Machine-learning estimates, not calculations

| crystal | space group | case | functional | result |
|---|---|---|---|---|
| C-type Y2O3 | - | Sn_Y–Zr_Y complex | ML-predicted HSE | pair binding energy for (Sn_Y–Zr_Y)^•• from Sn_Y^• + Zr_Y^• (energy cost of separating the pair) -0.05 eV |
| rutile SnO2 | P42/mnm | N on O's site next to interstitial N | ML-HSE | pair binding energy for (N_O–N_i)^•• from N_O^× + N_i^•• (energy cost of separating the pair) 1.82 eV |
| HfO2 | Pca21 | Mg on Hf's site next to interstitial vanadium (V, which isn't a vacancy) | ML-estimated HSE | pair binding energy for (Mg_Hf–vanadium_i)′′′′′ from Mg_Hf′′ + vanadium_i′′′ (energy cost of separating the pair) -0.6 eV |
| alpha-quartz SiO2 | - | Ba_Si–Mg_Si complex | ML-estimated HSE | pair binding energy for (Ba_Si–Mg_Si)^× from Ba_Si^× + Mg_Si^× (energy cost of separating the pair) 4.37 eV |
| tetragonal GeO2 | - | Te_O–H_i complex | ML-estimated HSE | pair binding energy for (Te_O–H_i)^• from Te_O^× + H_i^• (energy cost of separating the pair) 0.23 eV |
| theta-Al2O3 | - | Ba_Al–Na_Al complex | surrogate HSE | pair binding energy for neutral pair from neutral constituents (energy cost of separating the pair) 1.6 eV |
| GaN | - | Be_Ga–Mo_Ga complex | surrogate HSE | pair binding energy for (Be_Ga–Mo_Ga)^•• from Be_Ga′ + Mo_Ga^••• (energy cost of separating the pair) 1.41 eV |
| InP | - | Nb_In–C_i complex | ML-HSE | pair binding energy for (Nb_In–C_i)^•• from Nb_In^•• + C_i^× (energy cost of separating the pair) 0.66 eV |